# Values estimated by a neural network

[ML-DFT (r2SCAN)] GaNi6Mn2Ge in No. 166: room-temperature resistivity = 16.6 μΩ·cm
[ML-PBEsol with spin–orbit coupling] ReNbNa2O6 in No. 14: room-temperature resistivity = 28.5 μΩ·cm
[ML-DFT (r2SCAN)] CuTmGe in No. 62: room-temperature resistivity = 43.7 μΩ·cm
[ML-DFT (r2SCAN)] Y2GaSi in Amm2: room-temperature resistivity = 37.4 μΩ·cm
[ML-DFT (r2SCAN)] Ta3Zr4La2N3 in No. 42: room-temperature resistivity = 52 μΩ·cm
[ML-DFT (r2SCAN)] ZnCu2Tm in No. 225: room-temperature resistivity = 21.6 μΩ·cm
[ML-DFT-PBEsol] GaNi2Y2 in No. 71: room-temperature resistivity = 32.1 μΩ·cm
[ML-DFT (r2SCAN)] Co2ScGe2 in No. 139: room-temperature resistivity = 18.0 μΩ·cm
[ML-PBEsol with spin–orbit coupling] PtLuSi in No. 62: room-temperature resistivity = 31.6 μΩ·cm
[ML-DFT (r2SCAN)] In2H2Tl in P-3m1: room-temperature resistivity = 22.0 μΩ·cm
[ML-DFT (r2SCAN)] Au14Ca7Ba6Rb21 in No. 11: room-temperature resistivity = 63 μΩ·cm
[ML-DFT-PBEsol] CuMnTi2 in No. 123: room-temperature resistivity = 26.4 μΩ·cm
[ML-DFT (r2SCAN)] Bi5HgSn3MgLa8P2 in No. 6: room-temperature resistivity = 117 μΩ·cm
[ML-DFT (r2SCAN)] GaZnPt2La in No. 119: room-temperature resistivity = 25.8 μΩ·cm
[ML-DFT (r2SCAN)] VTi2MoC8 in No. 1: room-temperature resistivity = 60 μΩ·cm
[ML-DFT-PBEsol] CoPt2Te4 in Fd-3m: room-temperature resistivity = 52 μΩ·cm